Estimated by a model fitted to DFT

## hexagonal PbI2(0001) covered by orthorhombic PdSi(101)
ML-estimated r2SCAN+rVV10 results
remark: this method failed a lab check: work of separation
work of separation: 0.41 J/m²

## Rh(001) bonded to ruthenium diboride-type OsB2(210)
ML-estimated r2SCAN+rVV10 results
remark: this method has passed no lab check, and failed one on pairs that react
work of separation: 4.31 J/m²